Estimates for ideal, clean interfaces

Compound	Theory	Work of separation per unit area [J m⁻²]
I4/mmm Gd2BiO2 (101)/P6_3/mmc Os (0001) junction	ML-r²SCAN+rVV10	2.2
Fm-3m KCl(110) on Pnnm FeSe2(101)	ML-r²SCAN+rVV10	0.32